{"compound": "Rb₆OSF₂", "space_group": "R-3", "method": "ML-r2SCAN", "formation enthalpy [eV atom⁻¹]": -1.81}
{"compound": "melt-quenched amorphous Sb₀.₇₈Te₀.₁₄As₀.₀₈", "method": "ML-r2SCAN with HSE06's shift", "remark": "a learned potential made the glass; this method failed a lab check", "predicted Tauc-plot optical bandgap [eV]": 0.27}